## rhombohedral Tl6UO6 (space group R-3)
ML-DD-RSH-CAM with spin-orbit coupling results
predicted energy gap: 2.8 eV

## Hg3BeSe4 (space group I-42m)
ML-DFT-r2SCAN results
r2SCAN electronic dielectric constant: 10

## V (space group Im-3m), dilute Ag solute
ML-DFT-r2SCAN results
solution enthalpy referenced to the pure solute element: 1.0 eV

## 34.2Al2O3-33.6ZrO2-32.2HfO2 glass (mol%)
ML-DFT-r2SCAN results
remark: a learned potential made the glass
static k value: 15

## Zr2SiC (space group P63/mmc), (0001) surface
ML-BEEF-vdW, on RPBE's structures results
adsorption energy ΔE_H calculated with the BEEF-vdW functional: -1.3 eV

## MgTiTeO6 (space group P-31c)
ML-DFT-r2SCAN results
effective mass of holes: 4 m_0

## TiN(001) on Ti5Si3(10−10) (Mn5Si3 structure)
ML-r2SCAN+rVV10 results
remark: this method failed a lab check
work of interfacial separation per unit area: 2.0 J/m^2

## ZnTiO3 (space group R-3), interstitial H
ML-DFT-HSE06 results
remark: further charges may be stable
(0/-) level relative to the valence band maximum: 4.3 eV

## (211)-oriented cubic Ti2GeN4 surface (space group Fd-3m)
ML-DFT-r2SCAN results
vacuum work function: 5.1 eV

## (101)-oriented orthorhombic SrNiSn surface (space group Pnma)
ML-DFT-r2SCAN results
surface energy: 0.6 J/m^2

## amorphous Mg71Y29 oxide
an ML model of a learned potential results
density (d): 3.8 g cm⁻³

## rhombohedral TbNi4GeSe9 (space group R-3m)
ML-DFT-HSE06 results
remark: 4f levels left out
predicted energy gap: 0.0 eV

## cubic Sr2NbMoO6 (space group Fm-3m)
ML-r2SCAN+U results
effective mass of holes: 1.5 m_0

## amorphous Sr94Hf6 oxynitride with 50% N
ML-r2SCAN+rVV10 results
remark: a learned potential made the glass
formation energy E_f: -1.8 eV/atom

## orthorhombic Y5Ni2Te2 (space group Cmce)
ML-r2SCAN+rVV10 results
formation enthalpy: -0.9 eV/atom

## IrPd on amorphous HfO2
ML-DFT-r2SCAN results
remark: a learned potential made the glass
rigid work of separation: 1.3 J/m^2

## In0.625Ga0.375As0.375P0.625/InP heterojunction, strained to InP (001)
ML-HSE06 + spin-orbit coupling results
remark: this method failed a lab check
valence band offset (In0.625Ga0.375As0.375P0.625 relative to InP): 0.3 eV

## amorphous Ga0.6Ti0.4O1.7/1L-WS2 interface
ML-r2SCAN with hybrid band edges results
remark: a learned potential made the glass; this method failed a lab check
ΔEc (barrier for electrons): 0.6 eV

## ZrPd3/AlN(000-1) interface
ML-DFT-r2SCAN results
interfacial energy: 2.0 J/m^2

## rhombohedral ZrSi6S8 (space group R-3)
ML-r2SCAN+rVV10 results
shear modulus: 17 GPa

## orthorhombic AuSi4 (space group Ccce)
ML-DFT-r2SCAN results
remark: without LO-TO splitting
top zone-centre optical mode: 454 cm^-1

## (001)-oriented triclinic Yb2Zr5O13 surface (space group P-1)
ML-r2SCAN+D4 results
VBM depth below vacuum: 6.5 eV

## monoclinic Ba2MnO3 (space group C2/c), V_O center
ML-DD-RSH-CAM results
remark: further charges may be stable
(+/0) level relative to the valence band maximum: 2.9 eV

## monoclinic Ba2GeO3 (space group P2_1/m)
ML-DFT-r2SCAN results
shear modulus: 27 GPa

## KAgRh2PbO6 (space group C2/c)
ML-DFT-r2SCAN results
electron effective mass: 1.1 m_0

## 92.5SiO2-7.5Sc2O3 glass (mol%)
ML-DFT-HSE06 results
remark: a learned potential made the glass
predicted band gap Eg including band-tail states: 5.9 eV

## orthorhombic CsCoScSe2S (space group Cmcm)
ML-DFT-r2SCAN results
B0: 34 GPa

## MgAu/Ge(110) interface
ML-DFT-r2SCAN results
interfacial energy: 0.8 J/m^2

## trigonal Ti3TaIn2Fe2 (space group P3m1)
ML-r2SCAN+rVV10 results
predicted energy gap: 0.0 eV

## (110)-oriented cubic GaRh3O6 surface (space group Im-3m), from the bulk band edges
ML-DFT-r2SCAN results
VBM depth below vacuum: 5.5 eV

## monoclinic Sr2CaYS4 (space group P2/m)
ML-DFT-r2SCAN results
orientation-averaged linear expansion coefficient α(300 K): 13 10⁻⁶/K

## (01-13)-oriented trigonal AlTiC surface (space group P3m1)
ML-DFT-PBEsol results
surface energy: 1.7 J/m^2